Estimates, from a fitted model

Columns: ML-estimated highest optical phonon frequency [meV]; ML-estimated thermal conductivity [W/(m K)]
MgK4P2 = 50.4 1.50
Ca6MnKCs2N6 [P21/c] = 81.9 1.66
Nb3CsO8 = 122 1.71
Ca5Ba6Si5Sb3N11 = 118 1.73
Zr0.17Ti0.83SiO4 = 130 5.1
AlKS2 = 62.0 2.34
Mg2Ru3O8 = 86.1 6.6
GaKGeTe2S2 = 49.5 1.02
Hf0.1Zr0.9SiO4 = 126 10.4
CuRbN2 = 196 2.56
HgYb2Se4 = 25.2 1.13
Nb2Cu4O9 = 104 2.71
Mg2Zn(ClO)2 = 77.0 3.68
IrTl2F6 = 71.8 1.10
Co2AgK = 37.7 16.0
GaSe0.95Mo0.05O4 = 120 2.66
Rb3Cs4SbSe5 = 24.7 0.392
AlBr3O9 [P63] = 113 2.22
Zr0.7Hf0.3O2 = 95.7 4.87
Bi2FeS4 = 40.2 1.09
W6Sc4YRb3O21 = 102 3.27
Hf3Se4I = 29.8 3.17
YbGa3 = 26.8 29.9
PdCs2Br4 = 29.7 0.79